# Values estimated by a neural network for known or invented materials

[ML-r²SCAN+rVV10] YAgS2 (R-3m): electron effective mass = 0.71 m_0
[ML-r²SCAN+U] Ce1 F6 K1 Tl2 (Fm-3m, No. 225): electron effective mass = 0.58 m_0
[ML-r²SCAN] K2 Na1 Np1 O4 (P2/m, No. 10): electron effective mass = 11.9 m_0
[ML-r²SCAN] RbSnO(AsO4) (Pna21): electron effective mass = 0.39 m_0
[ML-r²SCAN+rVV10] Tl(CH3)2Br (C2/c, No. 15): electron effective mass = 0.78 m_0
[ML-r²SCAN+rVV10] SrMgICl3 (P-3m1): electron effective mass = 0.41 m_0
[ML-r²SCAN] Ce1 Se6 Y3 (P21/m, No. 11): electron effective mass = 0.83 m_0
[ML-r²SCAN+rVV10] In1 O4 P1 (Cmcm, No. 63): electron effective mass = 0.42 m_0
[ML-r²SCAN+rVV10] C13H19NO3 (P21, No. 4): electron effective mass = 7.8 m_0
[ML-r²SCAN+rVV10] K2 Sn1 Te4 Zn1 (I-42m, No. 121): electron effective mass = 0.32 m_0
[ML-r²SCAN+U] Cr1 Mn15 O32 (C2/m, No. 12): electron effective mass = 11.2 m_0
[ML-r²SCAN+rVV10] BaSe3 (Aea2): electron effective mass = 0.55 m_0